La1 Sb6 Sc1 Zn2 Zr2 (No. 2), neutral Sb vacancy defect (v_Sb), Sb-rich limit
functional: ML-r2SCAN meta-GGA
formation energy: 1.95 eV

CuNi3Se8 (C2/m), neutral Se vacancy, Se-rich
functional: ML-r²SCAN+rVV10
formation energy: 1.10 eV

ordered Zr0.75Ti0.25Se2 (No. 166), neutral Zr vacancy defect (v_Zr), Zr-rich limit
functional: ML-r²SCAN+rVV10
formation energy: 6.81 eV

Mn2Pd3Au4 (C2/m), neutral Mn vacancy, Mn-rich
functional: ML-r2SCAN meta-GGA
formation energy: 1.86 eV